Compound & Method & Remark & Work of separation [J/m²] \\
\hline
LuS(100) (Fm$\bar{3}$m)/Li$_{2}$PdO$_{2}$(001) (Immm) & ML-r2SCAN+rVV10 & this method failed a lab check & 2.41 \\
P4/mbm Nb3B2(100) on 4H SiC(0001)A & ML-r2SCAN+rVV10 & this method failed a lab check & 5.36 \\
NdS(100) (Fm$\bar{3}$m)/InP(110) (F$\bar{4}$3m) & ML-r2SCAN+rVV10 & this method failed a lab check & 1.13 \\
ZnSe(110) (F$\bar{4}$3m)/InSe(0001) (R3m) & ML-r2SCAN+rVV10 & this method failed a lab check & 0.21 \\
CaMgC$_{2}$O$_{6}$(10$\bar{1}$1) (R$\bar{3}$)/CdZnTe$_{2}$(112) (P$\bar{4}$m2) [zincblende (110)] & ML-r2SCAN+rVV10 & this method failed a lab check & 0.35 \\
P63/mmc Ti3Al(0001) on P-3m1 SrMg2N2(0001) & ML-r2SCAN+rVV10 & this method failed a lab check & 1.91 \\
ZrGeO$_{4}$(112) (I4$_{1}$/a)/ZrO$_{2}$(110) (P2$_{1}$/c) & ML-r2SCAN+rVV10 & this method failed a lab check & 2.33 \\
BaNbO$_{3}$(100) (Pm$\bar{3}$m)/Ag$_{2}$SeO$_{4}$(001) (Fddd) & ML-r2SCAN+rVV10 & this method failed a lab check & 2.48 \\
AlSb(111)B (F$\bar{4}$3m)/NaYS$_{2}$(0001) (R$\bar{3}$m) & ML-r2SCAN+rVV10 & this method failed a lab check & 0.78 \\
Pm-3m CsPbF3(100) on P-43m Cu3TaTe4(100) & ML-r2SCAN+rVV10 & this method failed a lab check & 0.62 \\
AgCd$_{2}$GaS$_{4}$(100) (Pmn2$_{1}$)/AlGaN$_{2}$(010) (Pmc2$_{1}$) [wurtzite (10-10)] & ML-r2SCAN+rVV10 & this method failed a lab check & 1.27 \\
P63/mmc Mg(0001) on I4/mmm ZrAl3(001) & ML-r2SCAN+rVV10 & this method failed a lab check & 1.90 \\
RuB$_{2}$(110) (Pmmn)/K$_{2}$Se$_{3}$(100) (Cmc2$_{1}$) & ML-r2SCAN+rVV10 & this method failed a lab check & 1.38 \\
Sb$_{2}$S$_{3}$(100) (Pnma)/CsS(101) (Immm), coincidence cell 3 & ML-r2SCAN+rVV10 & this method failed a lab check & 0.27 \\
AlPO$_{4}$(0001) (P3$_{1}$21)/NdOCl(001) (P4/nmm) & ML-r2SCAN+rVV10 & this method failed a lab check & 0.83 \\
TaC(100) (Fm$\bar{3}$m)/Sb$_{2}$TeSe$_{2}$(0001) (R3m) & ML-r2SCAN+rVV10 & this method failed a lab check & 0.62 \\
Mg(0001) (P6$_{3}$/mmc)/InSb(110) (F$\bar{4}$3m) & ML-r2SCAN+rVV10 & this method failed a lab check & 0.83 \\
Sb$_{2}$Te(0001) (P$\bar{3}$m1)/RbSmO$_{2}$(0001) (R$\bar{3}$m) & ML-r2SCAN+rVV10 & this method failed a lab check & 0.31 \\
Pt(111) (Fm$\bar{3}$m)/Ba$_{2}$Nb$_{5}$O$_{9}$(001) (P4/mmm) & ML-r2SCAN+rVV10 & this method failed a lab check & 2.15 \\
Au(111) (Fm$\bar{3}$m)/Cu(111) (Fm$\bar{3}$m), coincidence cell 3 & ML-r2SCAN+rVV10 & this method failed a lab check & 2.88 \\
V$_{2}$O$_{5}$(001) (P2$_{1}$/m)/PbZrO$_{3}$(100) (Pbam) & ML-r2SCAN+rVV10 & this method failed a lab check & 0.44 \\
GaAs(110) (F$\bar{4}$3m)/BaPdS$_{2}$(110) (Cmcm) & ML-r2SCAN+rVV10 & this method failed a lab check & 0.44 \\
BaTiF$_{6}$(01$\bar{1}$2) (R$\bar{3}$m)/Co(100) (Fm$\bar{3}$m) & ML-r2SCAN+rVV10 & this method failed a lab check & 0.62 \\
ScB$_{2}$(0001) (P6/mmm)/CeO$_{2}$(111) (Fm$\bar{3}$m) & ML-r2SCAN+rVV10 & this method failed a lab check & 3.13 \\
NaN$_{3}$(01$\bar{1}$2) (R$\bar{3}$m)/In$_{4}$Sn$_{3}$O$_{12}$(100) (P$\bar{1}$) & ML-r2SCAN+rVV10 & this method failed a lab check & 0.78 \\
WC(11$\bar{2}$0) (P$\bar{6}$m2)/Mg$_{2}$Si(111) (Fm$\bar{3}$m) & ML-r2SCAN+rVV10 & this method failed a lab check & 2.32 \\
ScS(100) (Fm$\bar{3}$m)/InNbO$_{4}$(010) (P2/c) & ML-r2SCAN+rVV10 & this method failed a lab check & 1.69 \\
P63mc BeO(10-10) on Pm-3m HoRh(111) & ML-r2SCAN+rVV10 & this method failed a lab check & 1.58 \\
Al(111) (Fm$\bar{3}$m)/LuMg(100) (Pm$\bar{3}$m) & ML-r2SCAN+rVV10 & this method failed a lab check & 2.47 \\
R32 Ga7Te10(01-12) on I41/a BaWO4(001) & ML-r2SCAN+rVV10 & this method failed a lab check & 0.43 \\
Mn$_{2}$Au(001) (I4/mmm)/ZnAs(100) (Pbca) & ML-r2SCAN+rVV10 & this method failed a lab check & 2.02 \\
P4/mmm Ba2Nb5O9(001) on P6/mmm ZrB2(11-20), fit 4 & ML-r2SCAN+rVV10 & this method failed a lab check & 2.18 \\